Estimated by a model fitted to DFT

* 4H-SiC in P63mc, F on C's site next to S on C's site: surrogate HSE06 hybrid DFT association energy (positive = bound) for Fermi energy at the conduction band edge 1.66 eV